# Properties predicted by machine learning for possibly hypothetical materials

At the ML-r2SCAN+rVV10 level, KSbO3-type Bi3Ru3O11 shows a bulk modulus of 148 GPa.
At the ML-r²SCAN level, a single arsenic impurity atom in bcc In shows a heat of solution from its element of 0.49 eV.
According to ML-r2SCAN+rVV10, a neutral vacancy on the Se sublattice (VSe) in Cr5HgSe4 (I4/m) (under selenium-rich conditions) has a formation energy of 3.09 eV.
At the ML-HSE06+SOC level, the InP1−xSbx (x = 0.625)/In0.5625Al0.3125Ga0.125Sb heterojunction, strained to InP0.75Sb0.25 (001) (remark: this method failed a lab check) shows an electron barrier from the first layer into the second of 0.60 eV.
According to ML-r2SCAN+rVV10, amorphous Zr46Ge43Ba11 oxide (remark: a learned potential made the glass) has a Young's modulus of 87 GPa.
According to ML-r2SCAN+rVV10, Si0.53La0.29B0.18O1.765 glass (remark: a learned potential made the glass) has a Young's modulus of 64 GPa.
According to ML-r²SCAN, the (0001) surface of ScTiPaO6 (P-31c) (from the bulk band edges) has an ionization potential of 7.91 eV.
At the ML-r²SCAN level, the (001) surface of MnPdPt (I4/mmm) shows a surface energy of 1.69 J/m2.
At the ML-r²SCAN level, Sc2FeZnC (R-3c) shows a bulk modulus of 111 GPa.
At the ML-r²SCAN level, Fr4ReO5 (I4) shows a predicted band gap of 0.60 eV.
At the ML-r²SCAN level, the (100) facet of Fe2SiS4 (P-42m) shows a surface energy of 0.53 J/m2.
According to ML-r²SCAN, Al6Mn (R-3m) has a formation energy of -0.03 eV/atom.
According to ML-r2SCAN+rVV10, the (10-10) facet of Na2CuO4 (P-62m) has an ionization potential of 4.77 eV.
According to ML-r2SCAN+rVV10, a film of Nb(110) on Nb-terminated Nb2AlC(0001) (211 MAX type) (remark: this method failed a lab check) has a work of separation of 4.96 J/m².
At the ML-r2SCAN+rVV10 with HSE06 band edges level, 1L-HfS2 contacted by Td-WTe2 (remark: this method failed a lab check) shows an electron barrier of 0.24 eV.
According to ML-DD-RSH-CAM with spin-orbit coupling, Ba3Zn2O5 (C2/m) has a predicted band gap of 4.86 eV.
According to ML-r²SCAN, the (100) facet of FeNiGe (Cmcm) has a work function of 4.68 eV.
At the ML-r2SCAN+rVV10 level, amorphous Cr67Sr20Sc13 oxide (remark: a learned potential made the glass) shows a Young's modulus of 47.7 GPa.
According to ML-r2SCAN+rVV10 with HSE06 band edges, Sr2Ge(010) on a SnO2(100) substrate, coincidence cell 2 has a valence offset (film less substrate) of 3.46 eV.
At the ML-RPBE level, the (110) facet of Zr2CuSi (Pmn21) shows an adsorption energy of N by RPBE of -1.92 eV.
According to ML-r2SCAN+rVV10, amorphous Ge52Ga29Zn19 oxide (remark: a learned potential made the glass) has a density of 4.67 g/cm³.
At the ML-r²SCAN level, Sr2Ag2O3 (Pmmn) shows a formation energy of -1.72 eV/atom.
According to ML-r²SCAN, HfNiRhSn (F-43m) has a predicted band gap of 0.00 eV.
At the ML-r2SCAN+rVV10 level, Si0.69Nb0.22Hf0.09O2.11 glass (remark: a learned potential made the glass) shows a density of 3.15 g/cm³.